Rough figures, taken from calculations and perturbed at random.

Checked the approximate PBE0 charge-state transition level (+/−) referenced to the VBM for the Ta–O complex (Ta_Zr–Oᵢ) in monoclinic zirconium oxide (#14) (remark: Ta_Zr–O_i(+1) is lower with its parts further apart) and got 2.8 eV.
For reference, the approximate PBE0 charge-state transition level (+/0) referenced to the VBM for C on O's site next to interstitial K in α-quartz SiO2 (P3221) is about 3.61 eV.
Approximate DFT-HSE06 puts the charge-state transition level (4+/3+) referenced to the VBM for Li on Zn's site next to N on O's site in InGaZnO4 (P2/m, an ordered alloy) (remark: Li_Zn–N_O(+4) has rearranged away from the named sites; Li_Zn–N_O(+4) may not be converged) at about 0.47 eV.
The value we adopt for the approximate PBE0 charge-state transition level (3−/4−) referenced to the VBM of a hafnium–oxygen divacancy (VHf–VO) in polar orthorhombic hafnium dioxide (#29) (remark: v_Hf–v_O(-4) may not be converged) is 6.60 eV.
What does approximate DFT-r2SCAN give for the charge-state transition level (3+/+) referenced to the VBM of the C–Cu complex (C_O–Cuᵢ) in α-aluminium oxide (#167) (remark: the host may rearrange around C_O–Cu_i(+3); a level of C_O–Cu_i may be missing)? about 1.67 eV.
For the charge-state transition level (2+/0) referenced to the VBM of the S–S complex (SO–SO) in β-gallia (#12), approximate DFT-HSE06 yields 2.23 eV.
In this work, the charge-state transition level (3−/4−) referenced to the VBM for a hafnium–oxygen divacancy (VHf–VO) in ferroelectric orthorhombic hafnium dioxide (remark: v_Hf–v_O(-4) may not be converged) at the approximate DFT-HSE06 level is 5.9 eV.
Estimated acceptor ionization energy (0/−) for C on Si's site next to N on C's site in 4H-SiC (P63mc) (approximate DFT-r2SCAN): 2.6 eV.
